Surrogate-model predictions for known or invented materials

Compound; Symmetry; Theory; E_form [eV/atom]
In3SiSn3BiO11; P2_1; ML-r2SCAN; -1.78
YMg2Ti5CN7; I4mm; ML-r2SCAN; -1.57
NbIr2Zn; I4/mmm; ML-r2SCAN; -0.59
La2Rh3CuAl4; P-4m2; ML-r2SCAN; -0.78
Zn3Cd3Te4As14; Pc; ML-r2SCAN+rVV10; -0.17
MgHf2MoC4; R3m; ML-r2SCAN; -0.42
ordered Zn3Ga0.25Al0.75; P4/mmm; ML-r2SCAN; 0.04
H5Sc5Si6; P-3m1; ML-r2SCAN; -0.55